1. (101) CeRuGe₅ surface in I4/mcm: ML-r2SCAN meta-GGA work function 4.1 eV
2. (110) Mg₆Pd₇Al₁₆ surface in Fm3̄m: ML-r2SCAN meta-GGA work function 4.2 eV
3. (112) Ca₄AgN surface in Cmcm: ML-r2SCAN meta-GGA work function 2.8 eV
4. (100) YSc₂Sb surface in Cmcm: ML-r2SCAN+D4 work function 3.3 eV